A fitted model's guesses (not first-principles results).

ML-r²SCAN run on CdZn3Sb2Te3 (P2221) finished: shear modulus = 21.3 GPa
ML-r²SCAN run on lanthanum zirconium nitride (La4ZrN5) (I4), (310) face finished: meta-GGA (r2SCAN) adsorption energy for *O = -1.79 eV
ML-r2SCAN+rVV10 run on monolayer WSSe (Se side down) on Rh(110) finished: energy per unit area to separate the interface into unrelaxed slabs = 1.41 J/m^2
ML-r²SCAN run on C6H11Cl3O2(101) slab (P2_1) finished: surface energy σ = 0.05 J/m^2
ML-r²SCAN run on Lu6Sc3Zn3Ga3Pd5 (Fmm2), neutral vacancy on the Zn sublattice, zinc-rich environment finished: E_form = 1.41 eV
ML-r2SCAN+rVV10 run on orthorhombic FeP2(101)/monoclinic As2Se3(010) (remark: this method failed a lab check) finished: ideal work of separation = 1.02 J/m^2
ML-r2SCAN+rVV10 run on melt-quenched amorphous Si–Y–Pb–O–N (20 at.% Si, 10.8 at.% Y, 9.2 at.% Pb, 49.2 at.% O and 10.8 at.% N) (remark: a learned potential made the glass) finished: mass per unit volume = 4.86 g/cm3
ML-HSE06 + SOC run on In0.4375Ga0.5625As/In0.6875Al0.3125As0.0625P0.9375 interface (substrate: GaAs(110)) (remark: this method failed a lab check) finished: CBO (In0.6875Al0.3125As0.0625P0.9375 relative to In0.4375Ga0.5625As) = 0.48 eV